| Crystal | Space group | Functional | Predicted band gap [eV] |
|---|---|---|---|
| BiRh3Sb4 | Pm | ML-r2SCAN+rVV10 | 0.00 |